These notes report only estimates from a machine-learned model of what the named methods would give, not calculations or measurements. Some random noise has been added.

Checked the surrogate r2SCAN best-site segregation energy (interface minus semiconductor interior) for an interface between YPt2 and Si(001) containing the W interstitial (remark: an idealized interface) and got about -1.4 eV.
For the N_i defect at the junction of BaGe6 and Si(001) (remark: an idealized interface), the best-site segregation energy (interface minus semiconductor interior) at the surrogate r2SCAN level of theory is -2.1 eV.
Result for an interstitial Cu atom at the interface of PdSn on Si(111) (remark: an idealized interface), surrogate r2SCAN level, best-site segregation energy (interface minus semiconductor interior): -1.8 eV.
The surrogate r2SCAN prediction for the interfacial segregation energy (energy at the preferred interface site, taking the semiconductor interior as zero) of Fe at an interstitial site placed at the Sb-on-Si(111) interface (remark: an idealized interface) is -0.91 eV.
For reference, the surrogate r2SCAN segregation energy (final minus initial energy as the dopant leaves the semiconductor interior for the best interface site) for an extra N atom between lattice sites at the interface that Si(111) forms with Sr (remark: an idealized interface) is -2.2 eV.
The entry for an extra Pt atom between lattice sites at the boundary between SiGe(110) and a film of C49-TiSi2 (remark: an idealized interface) records the surrogate r2SCAN interfacial segregation energy as -2.19 eV.
The surrogate r2SCAN prediction for the segregation energy (final minus initial energy as the dopant leaves the semiconductor interior for the best interface site) of As on the Si sublattice in the interfacial region of Ca/SiGe(110) (remark: an idealized interface) is -1.5 eV.
In the case of the Os/Ge(110) interface with S on the Ge sublattice (remark: an idealized interface), the bulk-to-interface transfer energy (dopant energy at the best interface site minus that in the semiconductor) from surrogate r2SCAN is about -2.2 eV.
Method: surrogate r2SCAN; property: best-site segregation energy (interface minus semiconductor interior); structure: Mg on the Ge sublattice at the interface of ZrGe2 on Ge(001) (remark: an idealized interface); value: -2.1 eV.
Within the surrogate r2SCAN approximation, the minimum segregation energy (interface minus semiconductor interior, at the most favourable site) for the Ti_i defect at the SiGe(001) face beneath a layer of LaSi2 (remark: an idealized interface) takes the value -2.3 eV.
The dopant segregation energy (best interface site relative to the semiconductor interior, negative if the interface is preferred) that surrogate r2SCAN assigns to the YPb2/Si(111) heterointerface hosting the Mn interstitial (remark: an idealized interface) is -1.41 eV.
Surrogate r2SCAN puts the segregation energy (minimum dopant energy over interface sites minus its energy within the semiconductor) for an interstitial Ru atom at the Si(001) face beneath a layer of amorphous Ga0.9Al0.1O1.5 (remark: an idealized interface; a learned potential made the glass) at -0.2 eV.
For the F_i defect at the Si(001) face beneath a layer of LaPd3 (remark: an idealized interface), we find the surrogate r2SCAN interface segregation energy (lowest-energy interface site minus semiconductor bulk site) to be -1.8 eV.
